Machine-learning estimates, not calculations

film of monoclinic Ni<sub>3</sub>Sn<sub>4</sub>(20-1) on cubic GaAs(111)B by estimated r2SCAN+rVV10 (remark: this method failed a lab check: work of separation) -> work of interfacial separation 1.62 J m⁻²
Re(0001) on N-ended TaN(10−12) (tungsten carbide structure) by estimated r2SCAN+rVV10 (remark: this method has passed no lab check, and failed one on pairs that react) -> work of separation (WoS) 3.14 J m⁻²